Predictions of a model fitted to DFT for known or invented materials (not calculations)

Task: estimate the ML-r²SCAN result for the neutral N vacancy in Ca3Al3N5 [P-1] (N-rich).
Answer: formation enthalpy 4.62 eV

Q: What does ML-HSE06 give for the (10-10) CaCu2GeS4 surface [P3221] (from the bulk band edges)?
A: The ionization potential (IP) is 5.68 eV.

Task: estimate the ML-r2SCAN+rVV10 with HSE06 band edges result for Cmcm TiSi2(021) on P-3m1 Cs2PtC2(10-10) (remark: this method failed a lab check).
Answer: Ec − EF at the interface 1.58 eV

Q: What does ML-r2SCAN+rVV10 give for the Rh (111)/tugarinovite-structured MoO2 (010) interface (remark: this method failed a lab check)?
A: The work of separation (WoS) is 1.78 J/m².

Task: estimate the ML-r2SCAN+rVV10 result for Sr9Bi2Te6 [P21/c] (temperature: 300).
Answer: Tr(κL)/3 of the isotopically pure material at room temperature (BTE, r2SCAN functional) 1.38 W m-1 K-1

Q: What does ML-r2SCAN with HSE06 band edges give for Si (111) contacted by ScNi, with segregated Be (remark: this method failed a lab check)?
A: The Ec − EF at the interface is 0.30 eV.

Q: What does ML-r²SCAN give for the neutral Zr vacancy in Zr5S6 [C2/m] (Zr-rich)?
A: The formation enthalpy is 0.95 eV.

Q: What does ML-r2SCAN+rVV10 give for amorphous Ge0.17Sb0.48S0.35 (remark: a learned potential made the glass)?
A: The mass density is 4.80 g/cm3.

Q: What does ML-r2SCAN+U give for C8H9BrOS [P-1] (remark: without LO-TO splitting)?
A: The highest Γ-point phonon frequency is 3087 cm⁻¹.

Q: What does ML-r2SCAN+U and HSE06 give for MnGa3O6 [I4mm]?
A: The static dielectric constant is 13.7.

Task: estimate the ML-r2SCAN+rVV10 result for the (110) surface of Tl3LaAc2Te6 [C2/m].
Answer: surface energy γ 0.46 J/m²

Task: estimate the ML-r2SCAN and r2SCAN+rVV10 result for Cs2PbBr6 [Fm-3m].
Answer: clamped-ion dielectric permittivity ε(∞) 4.09

Q: What does ML-r²SCAN give for Al2Cu2Be15 [P-1]?
A: The predicted VBM–CBM gap is 0.00 eV.

Q: What does ML-r²SCAN give for Nb6MoSn [Pm-3]?
A: The bulk modulus B is 186 GPa.

Q: What does an ML model of the study of adsorption in HSE06+D4 (starting from r2SCAN's structures) give for the (100) surface of Sc2Te3 [Fddd]?
A: The ΔE_ads(CO) at the HSE06-D4 level is -0.74 eV.

Task: estimate the ML-r2SCAN+rVV10 result for ML GaS contacted by Re (0001).
Answer: unrelaxed separation energy per unit area 1.08 J/m²

Q: What does an ML model of a dielectric-dependent hybrid + SOC give for the β-In0.5Al1.5O3/β-AlGa0.75In0.25O3 heterojunction grown on β-Al1.25Ga0.75O3(−201) (remark: this method failed a lab check)?
A: The conduction band discontinuity ΔEc (positive if higher in β-AlIn0.25Ga0.75O3) is -0.32 eV.

Q: What does ML-r²SCAN give for the neutral W vacancy in W2V2C3 [C2/m] (W-rich)?
A: The formation enthalpy is 1.80 eV.

Task: estimate the ML-r2SCAN with HSE06's shift result for amorphous Al52P32Bi9Ni7 oxide (remark: a learned potential made the glass; this method failed a lab check).
Answer: predicted Tauc gap 5.11 eV

Task: estimate the ML-r2SCAN+D3 result for amorphous Ge0.22As0.36Te0.42 (remark: a learned potential made the glass).
Answer: predicted band gap excluding tail states 1.05 eV

Task: estimate the ML-r2SCAN+rVV10 result for Ta6Mo5Os [Immm].
Answer: formation energy from the elements -0.30 eV atom⁻¹

Q: What does ML-r²SCAN give for AgRh2S4 [Fd-3m]?
A: The formation energy from the elements is -0.50 eV atom⁻¹.

Q: What does ML-r²SCAN give for Mg4Zn3O7 [P63]?
A: The static dielectric constant is 7.3.

Q: What does ML-r²SCAN give for Rh3Nb on amorphous HfO2 (remark: a learned potential made the glass)?
A: The unrelaxed interfacial separation energy per unit area is 2.18 J/m².

Q: What does ML-HSE06 give for the (33-1) La6YP3N12 surface [Cm] (from the bulk band edges)?
A: The ionization potential (IP) is 3.86 eV.

Q: What does ML-r2SCAN+rVV10 give for Cs2AgTaTe4 [C2]?
A: The bulk modulus B is 13.7 GPa.

Q: What does ML-HSE06 give for AcBi2O4Cl [P21/c]?
A: The predicted VBM–CBM gap is 3.21 eV.

Task: estimate the ML-r²SCAN result for amorphous Si₀.₅₈Sr₀.₄₂Ox (remark: a learned potential made the glass).
Answer: static dielectric constant 8.3

Q: What does an ML model of a dielectric-dependent hybrid + SOC give for the β-AlGa0.75In0.25O3/β-Ga2O3 heterojunction grown on β-Al1.25In0.25Ga0.5O3(001) (remark: this method failed a lab check)?
A: The valence band discontinuity ΔEv (positive if higher in β-AlIn0.25Ga0.75O3) is -0.11 eV.

Q: What does ML-r²SCAN give for the (10-12) surface of LaCuSi [P63/mmc]?
A: The surface energy γ is 1.09 J/m².

Task: estimate the ML-r²SCAN result for Rb2CsAsS4 [I-42m].
Answer: valence-band hole effective mass 3.18 m₀

Q: What does ML-r2SCAN+rVV10 give for Ta4TiMnN6 [P-31m]?
A: The predicted VBM–CBM gap is 0.00 eV.